Li2GeO3(1-11) surface (P-1, no. 2) by ML-DFT (r2SCAN) => surface energy 0.77 J/m2
1L ZrS3 in contact with Zn(0001) by ML-r2SCAN+rVV10 with HSE06 band edges (remark: this method failed a lab check) => electron barrier 0.09 eV
amorphous Co89Ge11 oxide by ML-DFT (r2SCAN) (remark: a learned potential made the glass) => static dielectric constant 12.7
Ba-Ca-Pt-Zn compound BaCaPt2Zn2 (P-3m1, no. 164) by ML-hybrid DFT (HSE06) => predicted band gap 0.00 eV
La-Ti-Mg-Bi compound La3Ti3MgBi2 (P-62m, no. 189) by ML-DFT (r2SCAN) => predicted band gap 0.00 eV
Ru2H4I (R-3m, no. 166) by ML-r2SCAN+rVV10 => formation energy 0.04 eV/atom
sodium indium titanium oxide (Na9InTi3O12) (P1, no. 1) by ML-DD-r2SCANH with spin-orbit coupling => predicted band gap 6.49 eV
amorphous Ti53Al39Au8 oxide by ML-r2SCAN+rVV10 (remark: a learned potential made the glass) => density 4.13 g/cm³
Zn16Ge15SnAs8P24 (P1, no. 1) by ML-r2SCANh => predicted band gap 1.78 eV
1L BiOI in contact with IrO2(110) by ML-r2SCAN+rVV10 with HSE06 band edges (remark: this method failed a lab check) => electron barrier 0.02 eV
film of WGe2 on β-Ga2O3(100) by ML-r2SCAN with HSE06 band edges (remark: this method failed a lab check) => electron barrier 0.93 eV
Tm2NbPO8 (P21/c) by ML-DFT (r2SCAN) => mean lattice thermal conductivity with one isotope of each element at 300 K by the Boltzmann equation in r2SCAN 3.8 W/(m K)
Cs3Ba2W2O12As (P-1, no. 2) by ML-r2SCANh => static dielectric constant 7.9
As4Te3S3 (Pmc21) by ML-r2SCAN+rVV10 => formation energy -0.01 eV/atom
Ca2BeS3 (P-3m1) by ML-hybrid DFT (HSE06) => electronic permittivity 4.69
ScMn2SiC (Cmcm), neutral Mn vacancy, Mn-rich by ML-DFT (r2SCAN) => formation energy 2.27 eV